formula & space group & functional & refractive index at a wavelength of 589 nm \\
\hline
CaNiO8Te2 & No. 148 & ML-r²SCAN+U shifted to the HSE06 gap & 1.98 \\